Source of all values: a machine-learned model estimating the named method's output, not calculations or measurements. Some random noise has been added.

Turning to SiO2 with one Sn atom in place of a host Si atom sitting right next to the vanadium interstitial, the ML-predicted HSE06 binding energy (drop in energy from two distant neutral defects to one neutral pair) amounts to 3.12 eV.
The ML-predicted HSE06 result for the neutral binding energy (referenced to the two isolated neutral defects, positive if pairing is favoured) of the first-neighbour pair formed by the N_Se substitutional defect and Cu occupying one W site in bulk 2H-WSe2 is 0.0 eV.
Note that the ML-predicted HSE06 defect-pair binding energy for P substituting for S with the N interstitial as its nearest neighbour in zinc-blende ZnS (remark: all defects neutral) is 2.3 eV.
ML-predicted HSE06 puts the binding energy (neutral pair relative to its separate neutral parts, positive if bound) for an empty Ga lattice site in InGaAs2 (P-4m2) after capturing a single Cr interstitial at about 3.9 eV.
We consider an extra Mo atom between lattice sites immediately neighbouring a single As atom replacing O in monoclinic HfO2, for which the ML-predicted HSE06 defect-pair binding energy (all species neutral, positive for attraction) is 3.5 eV.
ML-predicted HSE06 predicts the pair binding energy (neutral charge states, negative if unbound) for the 1NN complex of interstitial O with the S_P substitutional defect in InP to be 0.5 eV.
The ML-predicted HSE06 binding energy (cost of moving the two defects far apart, all species neutral) for the nearest-neighbour pair of the P_O substitutional defect and a single Pt interstitial in HfSiO4 is 6.2 eV.
The binding energy (neutral pair relative to its separate neutral parts, positive if bound) for the nearest-neighbour configuration of an interstitial Cl atom and the Sc_Ge substitutional defect in rutile GeO2, according to ML-predicted HSE06, is 1.8 eV.
The entry for a single Pd interstitial and the As-on-O substitution in adjacent positions in the Y2O3 (Ia-3) lattice records the ML-predicted HSE06 defect binding energy (pair and separate parts all uncharged, positive means bound) as 4.15 eV.
This section concerns Mn at an interstitial site and substitutional Sb on the As site in adjacent positions in the In0.5Ga0.5As, with In and Ga in alternate (001) planes (the real alloy is mostly random) lattice, whose neutral-pair binding energy in ML-predicted HSE06 is 0.15 eV.
For reference, the ML-predicted HSE06 binding energy for an extra Fe atom on the monolayer next to vanadium occupying one W site in monolayer WS2 (remark: all defects neutral) is about 2.7 eV.
[ML-predicted HSE06] The neutral-pair binding energy for the nearest-neighbour configuration of Cl at an interstitial site and an empty Hf lattice site in hafnon, HfSiO4 is 7.6 eV.
Here the defect binding energy (pair and separate parts all uncharged, positive means bound) for an interstitial S atom and the Zr_Si substitutional defect side by side in α-quartz SiO2 is given by ML-predicted HSE06 as 1.2 eV.
